Machine-learning estimates, not calculations

BN, vacancy-mediated Sr_B (V_B partner) carrying total charge -4, zinc-blende by ML-predicted HSE06 => hopping barrier for long-range diffusion 3.71 eV
La2O3, P on the O site paired with a O vacancy in charge state -1, hexagonal by ML-predicted r2SCAN => diffusion barrier 2.82 eV
YF3 [Pnma], +1 state of Cu in interstitial configuration, orthorhombic by ML-r2SCAN => migration enthalpy 1.07 eV
β-Si3N4, interstitially diffusing Bi in charge state +2 by ML-estimated r2SCAN => migration barrier 0.28 eV
ZnSe [F-43m], In migration by the vacancy mechanism, zinc-blende, on Zn's site, paired with a vacancy of Zn, charge -1 by ML-estimated r2SCAN => kinetic barrier to long-range diffusion 1.58 eV
ZnTe [F-43m], migration of interstitial Ga, zinc-blende, charge +3 by ML-r2SCAN => rate-limiting migration barrier 1.02 eV
AlN [P63mc], +1 state of the interstitial As atom, wurtzite by surrogate r2SCAN => energy barrier for diffusion (excluding formation) 1.21 eV
SiC, Mo on interstitial sites in the +2 charge state, 3C by ML-estimated r2SCAN => migration barrier 2.49 eV